According to ML-DFT (r2SCAN), SrHg<sub>3</sub> (P6<sub>3</sub>/mmc) has a vibrational free energy at 200 K of -46.0 meV per atom.

At the ML-DFT (r2SCAN) level, Y5Ni4Pd (P4/mmm) shows an ε<sub>2</sub>^inter(1.5 eV) of 11.2.

According to ML-DFT (r2SCAN), Hf<sub>6</sub>Mg<sub>4</sub>SiRu (R3m) has a R(650 nm) of 57.5 %.

At the ML-r2SCAN+rVV10 shifted to the HSE06 gap level, Cs<sub>2</sub>HfCl<sub>6</sub> (R-3) shows a RI at 589 nm (polarization ⊥ c) of 1.81.